Properties predicted by machine learning for materials that may not exist (not first-principles results)

When the MgTe/ZnxMg1−xTe (x = 0.1875) heterojunction (substrate: InSb(001)) is calculated with ML-HSE06+SOC (remark: this method failed a lab check), the conduction band step from MgTe to Zn0.1875Mg0.8125Te is -0.17 eV.
When amorphous Sn52Zn35Ga13 oxide is calculated with ML-DFT (r2SCAN) (remark: a learned potential made the glass), the static dielectric constant ε_0 is 14.3.
We ran ML-DFT (r2SCAN) on amorphous Hf0.51Zr0.49OxNy (N/(N+O) = 0.15) (remark: a learned potential made the glass) and found that its static dielectric constant ε_0 is 23.6.
We ran an ML model of a dielectric-dependent hybrid+SOC on the BaZrxTi1−xO3 (x = 0.75)/SrxCa1−xZrO3 (x = 0.5) heterojunction (substrate: YScO3(001)) (remark: this method failed a lab check) and found that its conduction band step from BaZr0.75Ti0.25O3 to Sr0.5Ca0.5ZrO3 is 1.40 eV.
We ran ML-DFT (r2SCAN) on Ba3Sr2Cu4Se3 [C2/m] and found that its intraband plasma frequency is 1.60 eV.
When the interchange of one Sr atom and one Ge atom in SrGe6 [R-3m] (charge: 0) is calculated with ML-DFT (r2SCAN), the antisite pair formation energy (nearby sites) is 3.52 eV.
We ran ML-r2SCAN+rVV10 on NiAl(110) on top of ZrIr3(100), lattice match 3 (remark: this method failed a lab check) and found that its work of separation is 4.77 J m⁻².
We ran ML-r2SCAN+rVV10 on Cs2S(001) on top of P(010) (remark: this method failed a lab check) and found that its work of separation is 0.30 J m⁻².
We ran ML-r2SCAN with HSE06 band edges on substitutional Fe on the Ge site (Fe_Ge) in BaGeO3 (barium metagermanate) [C2221] (in the growth environment that most promotes this defect) (remark: further charges may be stable) and found that its ΔH_f (E_F = E_VBM + E_g/2) is 0.63 eV.
We ran ML-r2SCAN+U on Sr2Ta2CrFeP2O16 [P-1] and found that its ΔH_f is -2.83 eV per atom.
When amorphous Si0.4Ta0.4Al0.2OxNy (N/(N+O) = 0.4) is calculated with ML-DFT (r2SCAN) (remark: a learned potential made the glass), the formation energy E_f is -2.12 eV per atom.
When the interface between a-V0.8Sc0.2O2.3 and GaN is calculated with ML-r2SCAN with hybrid band edges (remark: a learned potential made the glass; this method failed a lab check), the conduction band offset (CBO, barrier for electrons) is 0.84 eV.
When ML WSi2N4 supported on Au(111) is calculated with ML-r2SCAN+rVV10 with HSE06 band edges (remark: this method failed a lab check), the Schottky barrier height for electrons is 1.56 eV.
When amorphous B38Ge34Fe28 oxide is calculated with ML-r2SCAN+rVV10 (remark: a learned potential made the glass), the Young's modulus E is 47.3 GPa.
When P21/m ZrS3(001) on P63mc BeO(10-10) is calculated with ML-r2SCAN+rVV10 with HSE06 band edges, the valence band step from BeO to ZrS3 is 1.55 eV.
When a Ta vacancy defect (Vac_Ta) in Bi7Ta3O18 [P1] (in the growth environment that most promotes this defect) is calculated with ML-r2SCAN with HSE06 band edges (remark: further charges may be stable), the ΔH_f (E_F = E_VBM + E_g/2) is 2.25 eV.
We ran ML-DFT (r2SCAN) on (Pb,Zr)O_x-inserted amorphous SiO2/HfO2 (inserted cations: 50% Pb, 50% Zr) (remark: a learned potential made the glass; this method failed a lab check; the HfO2 is largely crystalline) and found that its change in threshold voltage is -0.528 V.
We ran ML-r2SCAN+U on Fe4Mn3IrO12 [C2] and found that its m_h is 3.6 m₀.
We ran ML-r2SCAN+rVV10 on a CuPd(110)/MgTiO3(10−14) stack (remark: this method failed a lab check) and found that its work of separation is 1.07 J m⁻².
We ran ML-DFT (r2SCAN) on amorphous Ti0.42Y0.4Zn0.18O1.62 (remark: a learned potential made the glass) and found that its formation energy E_f is -3.07 eV per atom.
When amorphous S19Sb21Se60 is calculated with ML-r2SCAN+rVV10 (remark: a learned potential made the glass), the density ρ is 4.43 g/cm^3.
We ran ML-DFT (r2SCAN) on the La2Al3PtGe4 (112) surface [P-4m2] and found that its surface energy is 0.72 J m⁻².
When Sm on AlP(001) is calculated with ML-DFT (r2SCAN), the interface energy is -1.92 J m⁻².
When LiCa2Ni3H9 [P-3m1] is calculated with ML-DFT (PBEsol), the bulk resistivity at room temperature is 3.78 micro-ohm cm.
When 2L-CrLiP2S6 is calculated with ML-r2SCAN+rVV10 (remark: this method failed a lab check), the work of separation is 0.240 J m⁻².
When the NiIrF6 (0001) surface [R-3] (from the bulk band edges) is calculated with ML-DFT (r2SCAN), the IP is 8.15 eV.
We ran ML-DFT (r2SCAN) on Lu3Ni2Ge7 [Cmmm] and found that its modulus of rigidity is 44.6 GPa.
We ran ML-DFT (r2SCAN) on P2Te3O11 [P21/c] and found that its m_e* is 2.31 m₀.
When a neutral Al vacancy in Ba2Sr3Al9 [R-3m] (Al-rich) is calculated with ML-DFT (r2SCAN), the formation energy is 1.17 eV.
We ran ML-DFT (r2SCAN) on Na3YSc2S6 [P-1] and found that its static k value is 15.0.
When Er6Ta4Ti9Si14 [C2] is calculated with ML-r2SCAN+rVV10, the modulus of rigidity is 97 GPa.
When CdAl2S4 (cadmium aluminum sulfide) [I-42m] (temperature: 300) is calculated with ML-DFT (r2SCAN), the κ_L (avg., isotopically pure, 300 K, r2SCAN-BTE) is 11.0 W/m-K.